Ca2In/6H-SiC(0001) contact; ML-DFT-r2SCAN; interfacial energy 1.39 J m-2
P63/mmc Ti3Al(0001) on P-3m1 Ge2Sb2Te5(0001); ML-r²SCAN+rVV10 with HSE06 band edges (remark: this method failed a lab check); n-type barrier height -0.03 eV
lanthanum hexaboride/silicon(111) contact; ML-r²SCAN with HSE06 band edges (remark: this method failed a lab check); n-type barrier height 0.49 eV
La2NiRh2Si3 in Amm2, No. 38; ML-DFT-r2SCAN; plasma frequency 3.24 eV
PtSiTi(101) in Pnma, No. 62; ML-DFT-r2SCAN; E_vac − E_F 4.11 eV
Rb4UO5 in C2/m; ML-DFT-r2SCAN; hole effective mass m_h* 5.5 m_e
Rb3Zn2UTe6 in C2/m; ML-r²SCAN+rVV10; hole effective mass m_h* 1.83 m_e
junction between Sr0.5Ba0.5HfO3 and YLuO3 on LaAl0.25Sc0.75O3(001); an ML model of a dielectric-dependent hybrid + spin-orbit coupling (remark: this method failed a lab check); ΔE_c (second layer relative to the first layer) 1.27 eV